* Tl2InTe4 (space group P21/c): an ML model of an optimally tuned hybrid with spin-orbit coupling estimated electronic band gap 1.07 eV